{"compound": "V3Pd in contact with AlGaSb2 (110)", "method": "ML-DFT-r2SCAN", "interface energy per unit area [J/m^2]": 0.60}
{"compound": "LaMg (111)/CaCl2 (100), fit 4", "method": "ML-r2SCAN+rVV10 with HSE06 band edges", "remark": "this method failed a lab check", "n-type Schottky barrier height [eV]": 1.59}